Properties predicted by machine learning for real and hypothetical materials (not simulated directly)

With ML-DD-RSH-CAM, we obtain for Pb-site Al in RaPbF6 (R-3) (remark: further charges may be stable) a (0/-) level relative to the valence band maximum of 4.18 eV.
Calculations on an O-on-Cd antisite defect in Cd5OSe4 (I-4m2) with ML-DD-RSH-CAM (remark: further charges may be stable) yield a (0/-) level relative to the valence band maximum of 1.65 eV.
Calculations on O-site Sb in BaTeO4 (I4_1/a) with ML-r2SCAN with HSE06 band edges (remark: further charges may be stable) yield a (0/-) level relative to the valence band maximum of 3.37 eV.
Calculations on Nb on Zr's site in ZrO2 (P42/nmc) with ML-HSE06 (remark: further charges may be stable) yield a (0/-) level relative to the valence band maximum of 4.47 eV.
With ML-r2SCAN with HSE06 band edges, we obtain for a Se-on-Zn antisite defect in ZnSe (R3m) (remark: further charges may be stable) a (0/-) level relative to the valence band maximum of 1.83 eV.
With ML-HSE06, we obtain for Na-site Gd in Na2CN2 (I4/mmm) (remark: further charges may be stable; 4f levels left out) a (0/-) level relative to the valence band maximum of 4.37 eV.
With ML-r2SCAN with HSE06 band edges, we obtain for Si-site Al in BaHfSi3O9 (P-6c2) (remark: further charges may be stable) a (0/-) level relative to the valence band maximum of 1.67 eV.
Calculations on interstitial O in Ba6TiO8 (Fm-3m) with ML-HSE06 (remark: further charges may be stable) yield a (0/-) level relative to the valence band maximum of 1.69 eV.
Calculations on Mo-site Mn in MoSe2 (P6_3/mmc) with ML-r2SCAN+rVV10 with HSE06 band edges (remark: further charges may be stable) yield a (0/-) level relative to the valence band maximum of 0.87 eV.
With ML-HSE06, we obtain for Se on O's site in RbGaAs2O7 (P-1) (remark: further charges may be stable) a (0/-) level relative to the valence band maximum of 4.50 eV.
With ML-r2SCAN+rVV10 with HSE06 band edges, we obtain for Be on B's site in BPS4 (I222) (remark: further charges may be stable) a (0/-) level relative to the valence band maximum of 0.92 eV.
With ML-HSE06, we obtain for Sb on Ge's site in CuGePS (R3m) (remark: further charges may be stable) a (0/-) level relative to the valence band maximum of 0.48 eV.
With ML-HSE06, we obtain for Zn-site Li in Zn5Se4S (R3m) (remark: further charges may be stable) a (0/-) level relative to the valence band maximum of 0.08 eV.
With ML-HSE06, we obtain for B-site Be in NdB3O6 (Pbcn) (remark: further charges may be stable; 4f levels left out) a (0/-) level relative to the valence band maximum of 0.90 eV.
With ML-HSE06, we obtain for Cs vacancy in Cs3Ag3As2 (R-3m) (remark: further charges may be stable) a (0/-) level relative to the valence band maximum of 0.10 eV.
With ML-r2SCAN with HSE06 band edges, we obtain for Ta-site Co in Ba2InTaO6 (C2/m) (remark: further charges may be stable) a (0/-) level relative to the valence band maximum of 1.42 eV.
Calculations on S on Bi's site in Bi2Se2S (R-3m) with ML-HSE06 (remark: further charges may be stable) yield a (0/-) level relative to the valence band maximum of 0.44 eV.
Calculations on Be-site Li in BeSnAs2 (I-42d) with ML-r2SCAN with HSE06 band edges (remark: further charges may be stable) yield a (0/-) level relative to the valence band maximum of 0.03 eV.
With ML-HSE06, we obtain for Al on Ti's site in TiSnO4 (I41md) (remark: further charges may be stable) a (0/-) level relative to the valence band maximum of 0.41 eV.
With ML-DD-RSH-CAM, we obtain for S-site As in Pd3P2S8 (P-3m1) (remark: further charges may be stable) a (0/-) level relative to the valence band maximum of 1.52 eV.
With ML-r2SCAN with HSE06 band edges, we obtain for an interstitial H atom in Cu3VS4 (P-43m) (remark: further charges may be stable) a (0/-) level relative to the valence band maximum of 1.69 eV.
Calculations on N on Sc's site in ScN (P42/mnm) with ML-HSE06 (remark: further charges may be stable) yield a (0/-) level relative to the valence band maximum of 1.32 eV.
With ML-r2SCAN with HSE06 band edges, we obtain for P-site Si in FeP4 (P2_1/c) (remark: further charges may be stable) a (0/-) level relative to the valence band maximum of 0.73 eV.
With ML-HSE06, we obtain for Cr on Ge's site in Ru2Ge3 (Pbcn) (remark: further charges may be stable) a (0/-) level relative to the valence band maximum of 0.31 eV.
Calculations on O-site F in LaYO3 (Pnma) with ML-r2SCAN with HSE06 band edges (remark: further charges may be stable) yield a (0/-) level relative to the valence band maximum of 5.51 eV.
Calculations on C on O's site in Ca3SiO (Imma) with ML-HSE06 (remark: further charges may be stable) yield a (0/-) level relative to the valence band maximum of 0.08 eV.
Calculations on a B-on-P antisite defect in Ca3BP3 (Pnma) with ML-DD-RSH-CAM (remark: further charges may be stable) yield a (0/-) level relative to the valence band maximum of 0.98 eV.
Calculations on O-site F in La2(SeO3)3 (Pnma) with ML-r2SCAN with HSE06 band edges (remark: further charges may be stable) yield a (0/-) level relative to the valence band maximum of 2.55 eV.
With ML-HSE06, we obtain for Li on Zn's site in Rb2Zn2ThSeS4 (C2/m) (remark: further charges may be stable) a (0/-) level relative to the valence band maximum of 0.45 eV.
Calculations on S-site F in MgCr2S4 (P-3m1) with ML-r2SCAN+rVV10 with HSE06 band edges (remark: further charges may be stable) yield a (0/-) level relative to the valence band maximum of 1.86 eV.
With ML-r2SCAN+rVV10 with HSE06 band edges, we obtain for a S vacancy defect in WMo3Se2S6 (P-6m2) (remark: further charges may be stable) a (0/-) level relative to the valence band maximum of 0.84 eV.
With ML-HSE06, we obtain for Sc on Hf's site in Ca2Hf3O8 (C2/m) (remark: further charges may be stable) a (0/-) level relative to the valence band maximum of 0.86 eV.